compound, symmetry, method, remark, result
W2B/BeTe (001) Schottky junction, -, ML-r²SCAN, -, interfacial energy 2.31 J/m²
TaTiN, P4/nmm, ML-r²SCAN, -, plasma frequency 4.98 eV
cubic LiI (110)/tetragonal SnO2 (100), -, ML-r2SCAN+rVV10 with HSE06 band edges, -, Ev(LiI) - Ev(SnO2) 2.44 eV
triclinic Br10Eu6Rh, "P-1, triclinic", ML-r2SCAN+rVV10, -, enthalpy of formation -2.05 eV atom⁻¹
amorphous Ga33Sn26Al24Zn17 oxide, -, ML-r²SCAN, a learned potential made the glass, static dielectric constant 12.0
orthorhombic AsCdLuSe, "Pnma, orthorhombic", ML-HSE, -, predicted VBM–CBM gap 1.47 eV
rhombohedral AgBiK7O24Ta7, "R3m, rhombohedral", ML-HSE, -, predicted VBM–CBM gap 2.26 eV
hexagonal Hf2Y (21-31) surface, "P6/mmm, hexagonal", ML-r²SCAN, -, work function φ 3.30 eV